Compound; Case; Theory; Formation enthalpy [eV]
layered lithium trititanate; neutral O vacancy, O-rich conditions; ML-r²SCAN; 5.57